Al1 Ca4 Ga2 Sn4 Ti10 [R-3m, no. 166] by ML-r2SCAN => R at λ = 633 nm 50.2 %
Ga1 La3 Zn8 [R3m, no. 160] by ML-r2SCAN => R at λ = 633 nm 71.4 %
Zr3Ti2Mn3 [Cm] by ML-r2SCAN => R at λ = 633 nm 56.4 %
As1 Bi2 Zr4 [I4/mcm, no. 140] by ML-r2SCAN => R at λ = 633 nm 49.9 %
Ba3 Ca1 Si4 [P4/mmm, no. 123] by ML-r2SCAN => R at λ = 633 nm 35.7 %
Ge1 Mg1 Pt2 [Pnma, no. 62] by ML-r2SCAN => R at λ = 633 nm 53.4 %
Cu1 Sc3 Te2 Zr3 [P-62m, no. 189] by ML-r2SCAN => R at λ = 633 nm 52.2 %
Ga6 Ir1 Pd12 Sr2 [Cmmm, no. 65] by ML-r2SCAN => R at λ = 633 nm 57.7 %
Li1 Sb1 Yb1 [P63/mmc, no. 194] by ML-r2SCAN => R at λ = 633 nm 31.0 %
Ba3Mn5Ag4Bi9As2 [R-3m] by ML-r²SCAN+rVV10 => R at λ = 633 nm 48.0 %
Co3 Pt2 Sc1 [P6/mmm, no. 191] by ML-r2SCAN => R at λ = 633 nm 59.7 %
Ca1 Co1 Ga4 [Pmma, no. 51] by ML-r2SCAN => R at λ = 633 nm 58.7 %
In1 Pt2 Rh4 Sr1 [R-3m, no. 166] by ML-r2SCAN => R at λ = 633 nm 64.9 %
Co4 Ru8 Zr1 [I4/mmm, no. 139] by ML-r2SCAN => R at λ = 633 nm 70.0 %
Lu6 P2 S3 Sb1 [R-3, no. 148] by ML-r2SCAN => R at λ = 633 nm 20.8 %
N1 Ru1 W2 [R3m, no. 160] by ML-r2SCAN => R at λ = 633 nm 58.6 %
Cu1 Sn1 Sr1 [C2/m, no. 12] by ML-r2SCAN => R at λ = 633 nm 50.8 %
Ca1 O8 Ta1 W2 [Cmcm, no. 63] by ML-r2SCAN => R at λ = 633 nm 21.1 %
Ni5In2Ge [Pbam] by ML-r2SCAN => R at λ = 633 nm 57.7 %
Cd1 Mo1 Pb1 [P-62m, no. 189] by ML-r2SCAN => R at λ = 633 nm 53.5 %
Al1 Au4 Ni1 Sn1 [P-3m1, no. 164] by ML-r2SCAN => R at λ = 633 nm 69.7 %
Au2 Ca2 Ga3 Zn1 [Cm, no. 8] by ML-r2SCAN => R at λ = 633 nm 55.1 %
Au4 Cu3 Te16 Ti1 [P1, no. 1] by ML-r2SCAN => R at λ = 633 nm 59.9 %
P2 Sr1 Y2 [P4/mbm, no. 127] by ML-r2SCAN => R at λ = 633 nm 33.1 %